Machine-learning estimates for known or invented materials

ML-r²SCAN predicts that CaMg7Zn5 intermetallic (Imm2) has a visible light transmission (VLT) through a 10 nm film of 18 %.

ML-r²SCAN predicts that Ni5SiP (P4/mmm) has a minimum principal-axis bare plasma energy ħω_p,min of 3.7 eV.